Properties predicted by machine learning.

BaPdSb (space group P6̄m2, no. 187) was studied in ML-DFT (r2SCAN), where its ρ(300 K) equals 34.5 μΩ cm.

K3DySb2O6 (space group P-3m1) was studied in ML-r2SCANh, where its electronic dielectric constant equals 3.27.

Within ML-RPBE, a (015)-oriented surface of Sc₆MgIr₅ (space group Immm, no. 71) is found to have a N adsorption energy (RPBE) of -1.22 eV.

Within ML-HSE06 with spin–orbit coupling, a HgₓMg₁₋ₓSe (x = 0.625)/ZnS₁₋ₓTeₓ (x = 0.8125) heterostructure (substrate: InAs(001)) (remark: this method failed a lab check) is found to have a VBO (first layer − the second layer) of -0.56 eV.